These calculated values have been blurred a little, so none is exact.

According to approximate r2SCAN, the (+1/0) defect level above the top of the valence band for As_C in diamond (carbon) equals about 4.96 eV.
Note that the approximate HSE06 energy to transfer the dopant from the Si0.5Ge0.5 interior to the interface for the Si0.5Ge0.5/Si(001) heterostructure with an interfacial Ge or Si atom replaced by C (1.69×10¹⁴/cm²) (remark: the alloy is an ordered stand-in) is about -0.18 eV.
For Te in place of Ge or Si at the interface of Si0.5Ge0.5 on Si(111) (1.95×10¹⁴ per cm²) (remark: the alloy is an ordered stand-in), the energy to transfer the dopant from the Si0.5Ge0.5 interior to the interface expected from approximate HSE06 is about -0.1 eV.
Based on approximate r2SCAN, the activation energy for diffusion for Al migration by the vacancy mechanism in Ir (Fm-3m, fcc, on Ir's site, paired with a vacancy of Ir) is estimated at 4.08 eV.
With exchange and correlation described by approximate HSE06, the (+1/0) defect level above the top of the valence band for B on N's site next to Mg on B's site in h-BN (P63/mmc) is about 2.94 eV.
Property: change in electron barrier height (ΔΦ_B,n); system: Sb substituting for Si in plane 4 (site 3, 4 Si neighbors) at the a-Ti0.50Si0.50/Si interface, sample 7; approximate HSE06 + SOC value: about -0.59 eV.
